Estimates, from a fitted model

Columns: ML-estimated band gap [eV]; ML-estimated atomic volume [Å³]; ML-estimated heat of formation [eV/atom]; ML-estimated total thermal conductivity [W/(m K)]
Tl4PbSe0.9O2.1 | 1.0 24.9 -0.64 0.72
NB3 | 3.0 7.70 -0.51 66
monoclinic Ag2In2SiS6 (Cc) | 2.4 22.5 -0.63 0.70
Sr2ZnGa6SeS15 | 3.0 22.6 -1.07 0.9
Ba4CuPb6F22 | 3.8 16.99 -2.99 1.0
Al1.9In0.1Fe3Si3S12 | 1.8 19.51 -0.91 1.9
CuGa0.17Cr0.83O2 | 3.0 10.90 -1.71 3.7
K6Na1.8Li0.2MnH24W6O36 | 3.2 12.04 -1.65 1.2
NaCu2SbSe4 | 1.1 24.6 -0.42 1.2
GaAs0.97N0.03 | 1.2 22.3 -0.39 17
CsLaHf2O6 | 5.2 14.87 -3.61 3.1
YAgTeO | 2.0 20.1 -1.99 1.5
Mg3V3ClO10 | 3.0 13.29 -2.62 2.8
VH3Br | 2.8 12.50 -0.44 3.3
CsBe2Pb2Cl9 | 4.6 27.7 -1.62 0.48
CsAlSe2 | 3.7 33.7 -1.40 1.0
Bi1.12Sb0.88TeSe2 | 0.17 29.3 -0.24 0.71
Li3RuO3 | 1.1 9.69 -1.74 3.9
NaAg2HgI5 | 2.2 36.4 -0.53 0.25
Tl0.94K0.06F | 3.9 22.0 -1.75 0.70
CsZn4In5S12 | 2.8 23.7 -0.90 1.6
RbDySe2 | 3.0 30.2 -1.97 2.1
KGaGe3S8 | 3.1 24.2 -0.74 1.1
Cd0.1In0.97Te0.03As0.9 | 0.49 28.1 -0.26 5.3